Machine-learning estimates, not calculations

1. Cmcm Nb₂B₃(010)/Fm3̄m Mg₂Sn(110): surrogate r2SCAN+rVV10 (remark: this method failed a lab check: work of separation) work of interfacial separation 2.31 J m-2
2. Pm-3m TbHg(110) on Pnma FeB(110): surrogate r2SCAN+rVV10 work of interfacial separation 2.96 J m-2
3. Ccce AuSn₄(010)/Pm3̄m ZrIr₃(100): surrogate r2SCAN+rVV10 work of interfacial separation 3.5 J m-2
4. Fd3̄m Si(100)/Pnma YCuS₂(101): surrogate r2SCAN+rVV10 work of interfacial separation 1.49 J m-2
5. Fm3̄m LuS(100)/P4/nmm SrHBr(001): surrogate r2SCAN+rVV10 (remark: this method failed a lab check: work of separation) work of interfacial separation 0.32 J m-2
6. I4₁/a ZrGeO₄(001)/P6₃/mmc SrIn₂P₂(0001): surrogate r2SCAN+rVV10 work of interfacial separation 1.25 J m-2
7. I41md NbP(001) on P63/mmc CaIn2P2(0001): surrogate r2SCAN+rVV10 (remark: this method failed a lab check: work of separation) work of interfacial separation 2.67 J m-2
8. P6₃/mmc Pm(0001)/P6̄m2 MoP(0001): surrogate r2SCAN+rVV10 work of interfacial separation 3.73 J m-2
9. P6₃/mmc Tc(101̄1)/Pnma YCuS₂(100): surrogate r2SCAN+rVV10 (remark: this method failed a lab check: work of separation) work of interfacial separation 2.07 J m-2
10. Pnma Pt3Ge2(001) on P4/nmm NdSF(001): surrogate r2SCAN+rVV10 (remark: this method failed a lab check: work of separation) work of interfacial separation 0.77 J m-2
11. P3̄m1 NiTe₂(0001)/I4/mmm Bi₂O₂Se(101): surrogate r2SCAN+rVV10 (remark: this method failed a lab check: work of separation) work of interfacial separation 0.37 J m-2
12. Pnma SrGd2O4(001) on R-3 Ba2BiSbO6(11-20): surrogate r2SCAN+rVV10 work of interfacial separation 1.22 J m-2
13. R3̄ Mo₃Te₄(011̄2)/R3̄m GaGeTe(0001): surrogate r2SCAN+rVV10 (remark: this method failed a lab check: work of separation) work of interfacial separation 0.19 J m-2
14. P-4m2 AlGaAs2(001) [zincblende (100)] on Fd-3m Si(100): surrogate r2SCAN+rVV10 work of interfacial separation 1.57 J m-2
15. Pnma Pt₃Ge₂(100)/P6₃/mmc Ti(0001): surrogate r2SCAN+rVV10 work of interfacial separation 4.57 J m-2
16. Fm-3m Au(100) on Cmc21 Al4CO4(010): surrogate r2SCAN+rVV10 (remark: this method failed a lab check: work of separation) work of interfacial separation 1.09 J m-2
17. P4/mmm NbIr(110) on C2/c Bi2Se3O10(100): surrogate r2SCAN+rVV10 (remark: this method failed a lab check: work of separation) work of interfacial separation 3.92 J m-2
18. P2/c YTaO₄(001)/P2₁/m ZrSe₃(001): surrogate r2SCAN+rVV10 work of interfacial separation 0.31 J m-2
19. Fm3̄m Pt(111)/P6₃/mmc Co(101̄0): surrogate r2SCAN+rVV10 work of interfacial separation 4.62 J m-2
20. P4/mmm TiAl(101)/Aea2 Si₂CN₄(100): surrogate r2SCAN+rVV10 (remark: this method failed a lab check: work of separation) work of interfacial separation 2.01 J m-2
21. Fm3̄m Pt(111)/I4/mmm Ba₂HfS₄(101): surrogate r2SCAN+rVV10 (remark: this method failed a lab check: work of separation) work of interfacial separation 1.82 J m-2
22. P4/mbm Ta3B2(110) on Pmmn Ag3Sn(001): surrogate r2SCAN+rVV10 work of interfacial separation 3 J m-2
23. P-43m Cu3TaTe4(110) on Fd-3m Ge(110): surrogate r2SCAN+rVV10 work of interfacial separation 0.97 J m-2
24. R3̄m YOF(0001)/R3̄m Sb₂Te₃(0001): surrogate r2SCAN+rVV10 work of interfacial separation 0.25 J m-2